Machine-learning estimates, not calculations

Q: What does estimated r²SCAN give for Br migration by the interstitial mechanism in LaAlO3 (R-3c) (rhombohedral, charge +3)?
A: The migration barrier is 1.95 eV.

Task: estimate the surrogate r²SCAN result for Pd interstitial migration in α-quartz silicon(IV) oxide (charge state +2).
Answer: migration barrier 0.51 eV

Task: estimate the estimated r²SCAN result for La interstitial migration in zinc-blende aluminium arsenide (charge state +1).
Answer: migration barrier 1.45 eV

Task: estimate the ML-estimated r²SCAN result for Ta interstitial migration in zinc-blende gallium monophosphide (charge state +4).
Answer: migration barrier 2.02 eV